Predictions of a model fitted to DFT

compound, functional, remark, n-type barrier height [eV]
Sn(101)–1L-WSSe (Se side down) interface, ML-r²SCAN+rVV10 with HSE06 band edges, this method failed a lab check, 1.10
As(0001)–1L-MoSi2N4 interface, ML-r²SCAN+rVV10 with HSE06 band edges, this method failed a lab check, 0.87
Os(0001)–1L-GaSe interface, ML-r²SCAN+rVV10 with HSE06 band edges, this method failed a lab check, 0.87
NbC(100)–1L-BiOCl interface, ML-r²SCAN+rVV10 with HSE06 band edges, this method failed a lab check, -0.45
ZrC(100)–1L-MoSSe (S side down) interface, ML-r²SCAN+rVV10 with HSE06 band edges, this method failed a lab check, 0.13
AuAl2(111)–1L-SnO interface, ML-r²SCAN+rVV10 with HSE06 band edges, this method failed a lab check, 1.62
monolayer GaSe on Ga(010), ML-r²SCAN+rVV10 with HSE06 band edges, this method failed a lab check, 1.03
monolayer BiOCl on TiS2, ML-r²SCAN+rVV10 with HSE06 band edges, this method failed a lab check, 1.27
CuZn(110)–1L-phosphorene interface, ML-r²SCAN+rVV10 with HSE06 band edges, this method failed a lab check, 0.46
1T-TaS2–1L-BiOCl interface, ML-r²SCAN+rVV10 with HSE06 band edges, this method failed a lab check, 0.62
monolayer PtTe2 on Pd(110), ML-r²SCAN+rVV10 with HSE06 band edges, this method failed a lab check, 1.04
TiTe2–1L-h-BN interface, ML-r²SCAN+rVV10 with HSE06 band edges, this method failed a lab check, 3.83
RuAl(110)–1L-ZrS2 interface, ML-r²SCAN+rVV10 with HSE06 band edges, this method failed a lab check, 0.57
TaS2–1L-BiOBr interface, ML-r²SCAN+rVV10 with HSE06 band edges, this method failed a lab check, 1.23
Pt(111)–1L-h-BN interface, ML-r²SCAN+rVV10 with HSE06 band edges, this method failed a lab check, 3.94
Rh(111)–1L-MoSi2N4 interface, ML-r²SCAN+rVV10 with HSE06 band edges, this method failed a lab check, 0.72